These calculated values have been blurred a little, so none is exact

| compound | case | functional | binding energy (positive if they attract) (Mg_Ga(-1) + Zn_Ga(0) → Mg_Ga–Zn_Ga(-1)) [eV] |
|---|---|---|---|
| wurtzite GaN | Mg_Ga substitution next to zinc on the gallium site | approximate HSE06 | 0.25 |